Sr2Pt3O8 in No. 166; ML-r2SCAN; static dielectric constant: 9.2
LiVSiO4 in No. 91; ML-r²SCAN+U and HSE06; static dielectric constant: 10.1
MnRh2Se4 in Fd-3m; ML-r2SCAN; static dielectric constant: 14.4
V2SiO4 in No. 227; ML-r²SCAN+U and HSE06; static dielectric constant: 7.8
ordered CdSe0.5S0.5 in No. 156; ML-HSEsol; static dielectric constant: 8.8
ZrV2O4 in Cm; ML-r²SCAN+U and HSE06; static dielectric constant: 12.6
KNaCuP6PbO18 in No. 1; ML-r²SCANh; static dielectric constant: 7.8
Ba3Na3La2YSi3O15 in No. 2; ML-r2SCAN; static dielectric constant: 15.4
Ba10Mg2Tl2OsTa2W3O30 in No. 71; ML-r²SCAN+U; static dielectric constant: 43.9
MnO2 in No. 14; ML-PBEsol+U; static dielectric constant: 23.4
Ba4Ag8H7Au8S7 in Cc; ML-r²SCAN and r²SCAN+rVV10; static dielectric constant: 15.4
NbMo2O6 in No. 102; ML-r²SCAN+U, with HSE06's ε∞; static dielectric constant: 33.4
Ba7Dy6Ge4Te22 in No. 11; ML-r²SCAN and r²SCAN+rVV10; static dielectric constant: 18.2
Ba3Cr2MoO9 in No. 194; ML-r²SCAN+U and HSE06; static dielectric constant: 20.5
Li4NiCu3(PO4)4 in No. 6; ML-r²SCAN+U, with HSE06's ε∞; static dielectric constant: 7.6
YZrCo2Bi2O12 in No. 160; ML-r²SCAN+U and HSE06; static dielectric constant: 21.1
tapiolite-(Mn) (MnTa2O6); ML-r²SCAN+U, with HSE06's ε∞; static dielectric constant: 35.7
SrAgGaF6 in P-31c; ML-r2SCAN; static dielectric constant: 6.8
Na3MgNbIn2Te8 in No. 215; ML-r²SCANh; static dielectric constant: 8.7
ScSb3Te6 in No. 166; ML-r2SCAN; static dielectric constant: 62.0
Na2ZnI4 in No. 31; ML-r²SCAN and r²SCAN+rVV10; static dielectric constant: 6.02
ZnS2 in No. 113; ML-HSE06; static dielectric constant: 7.5
Sr2SiO4 in No. 14; ML-HSE06; static dielectric constant: 12.4
Mg4NiO5 in No. 12; ML-r²SCAN+U and HSE06; static dielectric constant: 10.0